Surrogate-model predictions

a ZrNi3 (0001)/Tm (0001) stack was studied in surrogate r2SCAN+rVV10, where its separation work equals 3.68 J/m2.